ordered Ca3Sb0.5P1.5 in P4_2/mcm / ML-r2SCAN and r2SCAN+rVV10 / ion-clamped dielectric constant 6.72